A fitted model's guesses for real and hypothetical materials.

non-crystalline Ti59La31Al10 / ML-DFT-r2SCAN (remark: a learned potential made the glass) / per-atom formation energy 0.13 eV/atom
amorphous Ca70Fe18Sr12 oxide / ML-r2SCAN+rVV10 (remark: a learned potential made the glass) / per-atom formation energy -2.84 eV/atom
non-crystalline Mo67Zr24Hf9 / ML-DFT-r2SCAN (remark: a learned potential made the glass) / per-atom formation energy 0.20 eV/atom
B69H19Nb7N5 glass (ρ = 2.464 g/cm³) / ML-r2SCAN+rVV10 (remark: a learned potential made the glass) / per-atom formation energy 0.03 eV/atom
Al2O3-SiO2-ZrO2 glass (molar ratio 58.7:25.4:15.9) / ML-r2SCAN+rVV10 (remark: a learned potential made the glass) / per-atom formation energy -3.22 eV/atom
amorphous Mo67Al33 oxide / ML-r2SCAN+rVV10 (remark: a learned potential made the glass) / per-atom formation energy -2.53 eV/atom
SiO2-B2O3-P2O5-ZrO2 glass (molar ratio 75.6:8.7:7.6:8.1) / ML-r2SCAN+rVV10 (remark: a learned potential made the glass) / per-atom formation energy -2.86 eV/atom
amorphous B41N59 at 2.488 g/cm³ / ML-r2SCAN+rVV10 (remark: a learned potential made the glass) / per-atom formation energy -1.02 eV/atom